Calculated results with some random noise added

With approximate HSE06, we obtain for silicon substituting for hafnium paired with substitutional strontium on the hafnium sublattice in polar orthorhombic HfO2 (remark: the host may rearrange around Si_Hf–Sr_Hf(0)) a binding energy (positive if they attract) (between neutral defects) of 1.97 eV.